arsenic trisulfide (space group P21/c), point defect Se_As, in the growth that favours it most by ML-r2SCAN+rVV10 with HSE06 band edges (remark: further charges may be stable) => defect formation energy E^f for a mid-gap Fermi level 1.08 eV
Pb2NbO2(SeO3)2Cl (space group P21), point defect N_O, in the growth that favours it most by ML-r2SCAN with HSE06 band edges (remark: further charges may be stable) => defect formation energy E^f for a mid-gap Fermi level 3.77 eV
Tl2BeSnTe4 (space group I-42m), Tl on Sn's site, in the growth that favours it most by ML-r2SCAN+rVV10 with HSE06 band edges (remark: further charges may be stable) => defect formation energy E^f for a mid-gap Fermi level 0.42 eV
Ag2GaAlS4 (space group I-4), interstitial H, in the growth that favours it most by ML-r2SCAN with HSE06 band edges (remark: further charges may be stable) => defect formation energy E^f for a mid-gap Fermi level 1.58 eV
ordered Hf0.5Ti0.5O2 (space group P-1), point defect H_i by an ML model of the study of a defect (r2SCAN, against HSE06's band edges) (remark: further charges may be stable) => defect formation energy at mid-gap under the most favorable growth conditions 0.21 eV
ordered In0.5Ga0.5P (space group P-4m2), point defect Mn_In by an ML model of the study of a defect (r2SCAN, against HSE06's band edges) (remark: further charges may be stable) => defect formation energy at mid-gap under the most favorable growth conditions 0.46 eV
strontium orthogermanate (space group Pna21), point defect H_i, in the growth that favours it most by ML-r2SCAN with HSE06 band edges (remark: further charges may be stable) => defect formation energy E^f for a mid-gap Fermi level 0.55 eV
In2SbP (space group I-42d), Ni on In's site by an ML model of the study of a defect (r2SCAN+rVV10, against HSE06's band edges) (remark: further charges may be stable) => defect formation energy at mid-gap under the most favorable growth conditions 2.11 eV
BaIn2Se4 (space group Fddd), point defect V_In, in the growth that favours it most by ML-r2SCAN+rVV10 with HSE06 band edges (remark: further charges may be stable) => defect formation energy E^f for a mid-gap Fermi level 1.90 eV
Ga4GeSb2Te (space group I-42m), point defect B_Ge, in the growth that favours it most by ML-r2SCAN+rVV10 with HSE06 band edges (remark: further charges may be stable) => defect formation energy E^f for a mid-gap Fermi level 0.79 eV
Cs3VGa14Se39 (space group C2/m), interstitial Na by an ML model of the study of a defect (r2SCAN+rVV10, against HSE06's band edges) (remark: further charges may be stable) => defect formation energy at mid-gap under the most favorable growth conditions 0.63 eV
STGS (space group P321), point defect Cu_i by an ML model of the study of a defect (r2SCAN, against HSE06's band edges) (remark: further charges may be stable) => defect formation energy at mid-gap under the most favorable growth conditions 1.94 eV
Sr6InAl(BO3)6 (space group R-3), La on Sr's site, in the growth that favours it most by ML-r2SCAN with HSE06 band edges (remark: further charges may be stable) => defect formation energy E^f for a mid-gap Fermi level -0.08 eV
ordered Ba0.25Sr0.75TiO3 (space group I4mm), point defect Nb_Ti by an ML model of the study of a defect (r2SCAN, against HSE06's band edges, with one trapped carrier's self-interaction removed) (remark: further charges may be stable) => defect formation energy at mid-gap under the most favorable growth conditions -0.82 eV
ordered Zn0.5Hg0.5Bi2TeS3 (space group P-1), point defect Mn_Zn, in the growth that favours it most by ML-r2SCAN+rVV10 with HSE06 band edges (remark: further charges may be stable) => defect formation energy E^f for a mid-gap Fermi level -0.02 eV
AgIn5Se8 (space group P-42m), Ga on Se's site, in the growth that favours it most by ML-r2SCAN+rVV10 with HSE06 band edges (remark: further charges may be stable) => defect formation energy E^f for a mid-gap Fermi level 1.86 eV
Sr5Ga6O14 (space group P21/c), point defect H_i, in the growth that favours it most by ML-r2SCAN with HSE06 band edges (remark: further charges may be stable) => defect formation energy E^f for a mid-gap Fermi level 0.30 eV
In4As3P (space group Pmm2), Te on As's site, in the growth that favours it most by ML-r2SCAN+rVV10 with HSE06 band edges (remark: further charges may be stable) => defect formation energy E^f for a mid-gap Fermi level -0.05 eV
silicon triboride (space group Imma), point defect Al_i by an ML model of the study of a defect (r2SCAN, against HSE06's band edges) (remark: further charges may be stable) => defect formation energy at mid-gap under the most favorable growth conditions 2.25 eV
Cu2CdSiTe4 (space group I-42m), point defect F_Te, in the growth that favours it most by ML-r2SCAN+rVV10 with HSE06 band edges (remark: further charges may be stable) => defect formation energy E^f for a mid-gap Fermi level 2.14 eV
CaGa4O7 (space group C2/c), point defect Pt_Ga, in the growth that favours it most by ML-r2SCAN with HSE06 band edges (remark: further charges may be stable) => defect formation energy E^f for a mid-gap Fermi level 2.35 eV
ordered CuIn0.5Ga0.5S2 (space group I-4), point defect Sb_S by an ML model of the study of a defect (r2SCAN+rVV10, against HSE06's band edges) (remark: further charges may be stable) => defect formation energy at mid-gap under the most favorable growth conditions 1.30 eV
Ga(N3)2 (space group P21/c), point defect S_N by an ML model of the study of a defect (r2SCAN+rVV10, against HSE06's band edges) (remark: further charges may be stable) => defect formation energy at mid-gap under the most favorable growth conditions 2.00 eV
Bi2O2(SO4) (space group C2/c), point defect N_i by an ML model of the study of a defect (r2SCAN+rVV10, against HSE06's band edges) (remark: further charges may be stable) => defect formation energy at mid-gap under the most favorable growth conditions 4.38 eV
CuZnAlTe3 (space group Cm), point defect Ho_Al, in the growth that favours it most by ML-r2SCAN+rVV10 with HSE06 band edges (remark: further charges may be stable) => defect formation energy E^f for a mid-gap Fermi level 1.57 eV
Hg2GeSe4 (space group I-42m), Se vacancy, in the growth that favours it most by ML-r2SCAN+rVV10 with HSE06 band edges (remark: further charges may be stable) => defect formation energy E^f for a mid-gap Fermi level 1.08 eV
BeZnSi2P4 (space group I-4), point defect H_i, in the growth that favours it most by ML-r2SCAN with HSE06 band edges (remark: further charges may be stable) => defect formation energy E^f for a mid-gap Fermi level 1.74 eV
AcMg2NbN4 (space group Pmn21), point defect H_i, in the growth that favours it most by ML-r2SCAN with HSE06 band edges (remark: further charges may be stable) => defect formation energy E^f for a mid-gap Fermi level 0.84 eV
SrSnS3 (space group Pnma), Te on S's site, in the growth that favours it most by ML-r2SCAN with HSE06 band edges (remark: further charges may be stable) => defect formation energy E^f for a mid-gap Fermi level 0.77 eV
germanium telluride (space group Pnma), point defect V_Te, in the growth that favours it most by ML-r2SCAN+rVV10 with HSE06 band edges (remark: further charges may be stable) => defect formation energy E^f for a mid-gap Fermi level 1.79 eV
Li2PdO2 (space group Immm), point defect Zn_Li, in the growth that favours it most by ML-r2SCAN with HSE06 band edges (remark: further charges may be stable) => defect formation energy E^f for a mid-gap Fermi level 1.36 eV
beryllium selenide (space group F-43m), vanadium atom occupying a beryllium lattice site, in the growth that favours it most by ML-r2SCAN with HSE06 band edges (remark: further charges may be stable) => defect formation energy E^f for a mid-gap Fermi level 1.83 eV